Properties predicted by machine learning for materials that may not exist (not calculations):

Task: estimate the ML-r2SCAN+U result for Mn3FeRuW3O16 (space group C2).
Answer: energy gain of the FM state over the most stable alternative spin configuration -31 meV per magnetic atom

Q: What does ML-r2SCAN give for Ba2Sr (space group Fmmm)?
A: The C33 is 20 GPa.

Q: What does ML-r2SCAN give for PdRhAuAl2 (space group R-3m)?
A: The cohesive energy Ec is 4.81 eV per atom.

Task: estimate the ML-r2SCAN+rVV10 result for PtS(112) on MgSb2O6(001).
Answer: interfacial dipole -0.34 eV

Task: estimate the ML-r2SCAN result for Fe3Ru4Zn (space group P4/mbm).
Answer: absolute spin polarisation at the Fermi level 0.2 %

Q: What does ML-r2SCAN+rVV10 give for Cs2Ba2BiSb (space group P4mm)?
A: The m*h,∥c is 1.56 m_e.

Task: estimate the ML-r2SCAN result for Sm2Fe15Al2N3 (space group R-3m).
Answer: λ_dip (reflectance) 500 nm

Task: estimate the ML-r2SCAN+rVV10 result for Ba2AmCl7 (space group P2_1/c).
Answer: Poisson coefficient 0.305

Task: estimate the ML-r2SCAN result for CaY5Zn4 (space group P4/mmm).
Answer: volume-specific absorption cross-section σ_abs/V of a small sphere in H₂O (700–1350 nm) 6.57 μm²/μm³

Task: estimate the ML-r2SCAN result for ordered Ti2Ga0.5Al0.5 (space group C2/m).
Answer: 550 nm reflectance 54.9 %

Q: What does ML-r2SCAN shifted to the HSE06 gap give for LiBa2TcN4 (space group P2_1/m)?
A: The index of refraction n for 589 nm light is 2.62.

Q: What does ML-r2SCAN and r2SCAN+rVV10 give for In11CuGeTe12Au2S8 (space group P2_1/c)?
A: The electronic polarizability is 85 Å³ per formula unit.